Estimates for ideal, clean interfaces

When Ac(110) [Fm-3m]/BaSnO3(110) [Pm-3m] is calculated with ML-r2SCAN+rVV10 (remark: this method failed a lab check: work of separation), the ideal work of separation is 3.2 J m⁻².

We ran ML-r2SCAN+rVV10 on Fd-3m YNi2(100) on Fm-3m CaS(100) (remark: this method failed a lab check: work of separation) and found that its ideal work of separation is 1.1 J m⁻².